Machine-learning estimates, not calculations

A single N interstitial directly beside Te occupying one Ge site in diamond-cubic Ge (Fd-3m) was studied in estimated HSE06, where its defect-pair binding energy for Te_Ge(+2) + N_i(-1) → Te_Ge–N_i(+1) equals 1.09 eV.
The first-neighbour pair formed by the Be_i defect and a single P atom replacing Zr in HfZrO4 (Pc) (an ordered alloy) was studied in ML-HSE06, where its fixed-charge binding energy for P_Zr(-1) + Be_i(+2) → P_Zr–Be_i(+1) equals 1.88 eV.
Within estimated HSE06, a complex of Fe at an Al site and a vacant Al site in wurtzite AlN is found to have an energy lowering upon pairing, Fe_Al(0) + v_Al(-1) → Fe_Al–v_Al(-1) of 0.38 eV.
Ag on the Ga site next to a Zn atom occupying a Ga site in beta-Ga2O3 (C2/m) was studied in ML-HSE06, where its association energy for Ag_Ga(0) + Zn_Ga(-1) → Ag_Ga–Zn_Ga(-1) equals 0.27 eV.
Within surrogate HSE06, the Li-on-Al substitution next to one Cl atom in place of a host O atom in corundum (Al2O3) (remark: shallow levels aren't counted) is found to have a transition level below conduction band (+1/0) of 6.85 eV.
Within ML-HSE06, Mn on Sc's site next to W on Sc's site in C-type Sc2O3 (remark: shallow levels aren't counted) is found to have a 0/-1 level relative to the VBM of 4.33 eV.
Within ML-predicted HSE06, the F_S-Zn_Mo pair in 2H-MoS2 (P63/mmc) is found to have a binding energy (attraction positive) for F_S(+1) + Zn_Mo(-1) → F_S–Zn_Mo(0) of 1.47 eV.
Within ML-predicted HSE06, Ga at a site normally held by C paired with the V_C defect at nearest-neighbour distance in 3C-SiC (remark: shallow levels aren't counted) is found to have a transition level below conduction band (+2/+1) of 1.71 eV.
Within surrogate HSE06, P on O's site next to Y on Zn's site in wurtzite ZnO is found to have a binding energy of the neutral pair of 1.57 eV.
Within surrogate r2SCAN, the interstitial C atom, q = +4 in CdTe (zinc-blende) is found to have a long-range migration barrier of 1.19 eV.
Within ML-predicted HSE06, the B_Hf-Zr_Hf complex in monoclinic HfO2 (remark: shallow levels aren't counted) is found to have an energy of the -2/-3 transition below the conduction band bottom of 0.23 eV.
A missing O atom beside Te at an O site in bixbyite In2O3 (Ia-3) was studied in ML-predicted HSE06, where its binding energy associated with Te_O(+6) + v_O(+2) → Te_O–v_O(+8) equals -2.34 eV.
Au in place of one C atom next to a Be_C substitution in diamond was studied in ML-HSE06, where its pair binding energy at total charge -3 equals 0.35 eV.
Zn at a Si site beside Ti in place of one Si atom in β-Si3N4 was studied in ML-HSE06, where its Fermi-level-dependent binding energy at mid-gap equals 0.24 eV.
Co migration by the interstitial mechanism in YF3 (Pnma) (orthorhombic, charge +3) was studied in ML-estimated r2SCAN, where its long-range migration barrier equals 2.1 eV.
The +2 state of the interstitial Zr atom in LiTaO3 (R3c) (rhombohedral) was studied in ML-predicted r2SCAN, where its migration barrier equals 2 eV.
Boron substituting for magnesium paired with a hafnium atom occupying a magnesium site in periclase (MgO) was studied in surrogate HSE06, where its association energy for B_Mg(-1) + Hf_Mg(0) → B_Mg–Hf_Mg(-1) equals 2.09 eV.
Within ML-HSE06, S on Si's site next to interstitial F in c-Si is found to have a binding energy for all-neutral constituents of 1.86 eV.
Ni(i)^+2 in GaAs (zinc-blende) was studied in ML-predicted r2SCAN, where its kinetic barrier to long-range diffusion equals 0.54 eV.
Within ML-predicted HSE06, an interstitial Cl atom adjacent to one C atom in place of a host Se atom in zinc-blende ZnSe (F-43m) is found to have a binding energy (positive if they attract) (C_Se(-1) + Cl_i(+1) → C_Se–Cl_i(0)) of 1.65 eV.
Within ML-estimated r2SCAN, Cr migration by the interstitial mechanism in SnO (P4/nmm) (tetragonal, charge +1) is found to have a kinetic barrier to long-range diffusion of 0.74 eV.
Interstitial O atoms [-2] in zinc-blende BAs was studied in estimated r2SCAN, where its migration enthalpy equals 1.81 eV.
The C_i-H_i pair in tetragonal SrTiO3 (I4/mcm) was studied in estimated HSE06 (remark: shallow levels aren't counted), where its transition level below conduction band (+1/0) equals 0.33 eV.
Within ML-predicted HSE06, a nearest-neighbor pair of substitutional yttrium on the gallium sublattice and an In_Ga substitution in wurtzite GaN is found to have a complex binding energy, In_Ga(0) + Y_Ga(0) → In_Ga–Y_Ga(0) of -0.05 eV.
One Cr atom in an interstitial position with substitutional Si on the Ge site as its nearest neighbour in α-quartz GeO2 (P3121) was studied in ML-predicted HSE06 (remark: shallow levels aren't counted), where its +1/0 thermodynamic level (from VBM) equals 4.06 eV.
An In atom occupying a Cu site paired with an extra, interstitial O atom in cuprite (Cu2O) was studied in ML-HSE06 (remark: shallow levels aren't counted), where its transition level below conduction band (+1/0) equals 1.51 eV.
The Hf_Zr-W_Zr pair in monoclinic ZrO2 was studied in surrogate HSE06, where its stabilization energy of the pair in Hf_Zr(0) + W_Zr(+2) → Hf_Zr–W_Zr(+2) equals 0.05 eV.
Within ML-predicted HSE06, N(i) with charge -3 in SnO2 (P42/mnm) (rutile) is found to have an activation energy for migration of 1.58 eV.
Within surrogate HSE06, sulfur substituting for oxygen next to interstitial iron in rhombohedral LaAlO3 (R-3c) is found to have a defect-pair binding energy for S_O(+2) + Fe_i(+3) → S_O–Fe_i(+5) of -0.36 eV.
Within estimated HSE06, interstitial Fe next to interstitial Na in rutile TiO2 (P42/mnm) is found to have an energy lowering upon pairing, Fe_i(+1) + Na_i(+1) → Fe_i–Na_i(+2) of 0.02 eV.
Within surrogate HSE06, C on N's site next to La on B's site in h-BN (P63/mmc) (remark: shallow levels aren't counted) is found to have a ε(+2/+1) referenced to the valence band edge of 0.32 eV.
Within ML-predicted r2SCAN, C on Te moving with a neighbouring V_Te carrying total charge +2 in zinc-blende ZnTe is found to have a migration energy of 1.58 eV.